Rough figures, taken from calculations and perturbed at random

crystal	space group	system	theory	remark	result
GaAs	-	nearest-neighbor O(As)–Be(Ga) pair	approximate HSE	-	association energy for neutral pair from neutral constituents (isolated defects minus complex) 1.86 eV
zinc-blende AlAs	F-43m	Te on As's site next to a vacancy of Al	approximate HSE	v_Al can rearrange into a lower defect	association energy for neutral pair from neutral constituents (isolated defects minus complex) 2.54 eV
monoclinic HfO2	P21/c	Al on Hf's site next to interstitial F	approximate HSE	Al_Hf–F_i can rearrange into a lower defect; F_i can rearrange into a lower defect	association energy for (Al(Hf)-Fᵢ)²⁻ from Al(Hf)¹⁻ + Fᵢ¹⁻ (isolated defects minus complex) -0.12 eV
corundum (Al₂O₃)	-	nearest-neighbor V(Al)–Si(Al) pair	approximate HSE	Si_Al–v_Al can rearrange into a lower defect; v_Al can rearrange into a lower defect	association energy for (Si(Al)-V(Al))²⁻ from Si(Al)¹⁺ + V(Al)³⁻ (isolated defects minus complex) 1.67 eV
InGaZnO4	P2/m	vacancy of Zn next to a vacancy of Zn, an ordered alloy	approximate HSE	v_Zn–v_Zn(-4) may not be converged; v_Zn–v_Zn can rearrange into a lower defect	association energy for (V(Zn)-V(Zn))⁴⁻ from V(Zn)²⁻ + V(Zn)²⁻ (isolated defects minus complex) -0.87 eV
zinc-blende ZnS	F-43m	vacancy of S next to interstitial H	approximate HSE	-	association energy for Fermi level at the conduction band minimum (isolated defects minus complex) 0.64 eV
monoclinic ZrO2	P21/c	Ga on Zr's site next to Ti on Zr's site	approximate HSE	-	association energy for (Ga(Zr)-Ti(Zr))¹⁻ from Ga(Zr)¹⁻ + Ti(Zr)⁰ (isolated defects minus complex) 0.15 eV
α-quartz SiO₂	#154	nearest-neighbor Mg(Si)–As(Si) pair	approximate HSE	As_Si–Mg_Si(-3) has rearranged away from the named sites; the host may rearrange around As_Si–Mg_Si(-3); As_Si–Mg_Si(-3) may not be converged	association energy for (As(Si)-Mg(Si))³⁻ from As(Si)¹⁻ + Mg(Si)²⁻ (isolated defects minus complex) -1.76 eV